Output of a DFT surrogate for real and hypothetical materials (not first-principles results).

When Bi2Se2Te (R-3m) (at 300 K) is calculated with ML-r2SCAN+rVV10, the frequency below which heat is carried (50%) is 28.0 cm-1. We ran ML-r2SCAN on MgMo3S4 (P-1) (at 300 K) and found that its frequency below which heat is carried (50%) is 53.2 cm-1.